Learned estimates of DFT results for materials that may not exist (not simulated directly):

| compound | space group | functional | highest zone-centre LO frequency [cm⁻¹] |
|---|---|---|---|
| O1 Pa1 Rb1 Se2 | P21/m, No. 11 | ML-r²SCAN+rVV10 | 750 |
| Ca2 N3 Ta1 | Cmc21, No. 36 | ML-r2SCAN | 863 |
| Ag1 B1 Ba1 Mg1 O4 | Cmc21, No. 36 | ML-r2SCAN | 1152 |
| As2 Ba1 O4 | C2, No. 5 | ML-r²SCAN+rVV10 | 843 |
| Ca3 In2 P4 | C2/c, No. 15 | ML-r2SCAN | 358 |
| Ag1 Bi10 Li1 S8 Se8 | F-43m, No. 216 | ML-r²SCAN+rVV10 | 289 |
| Ga2 S5 Te1 Zn3 | Pc, No. 7 | ML-r2SCAN | 379 |
| S1 Te3 Zn4 | P-43m, No. 215 | ML-r2SCAN | 286 |
| Al7 B1 O12 | R-3, No. 148 | ML-r2SCAN | 1109 |
| Co1 O8 P4 Zn1 | P-1, No. 2 | ML-r²SCAN+rVV10 | 1124 |
| Li1 O6 Sr2 Tc1 | I4/m, No. 87 | ML-r2SCAN | 798 |
| Mg2ScNbO6 | R3 | ML-r2SCAN | 797 |
| H2 O5 P2 | C2/m, No. 12 | ML-r²SCAN+U+rVV10 | 3283 |
| Ca1 O4 U1 | Pbcm, No. 57 | ML-r2SCAN | 826 |
| Ag1 In1 S1 Se1 | Cc, No. 9 | ML-r²SCAN+rVV10 | 336 |
| Mg(BF4)2 | Pc | ML-r²SCAN+U+rVV10 | 1266 |